# Properties predicted by machine learning for possibly hypothetical materials

Calculations on Sr₄MnF₁₀ (strontium manganese fluoride) [P2₁, monoclinic] with ML-hybrid DFT (HSE06) yield an electronic permittivity of 2.1.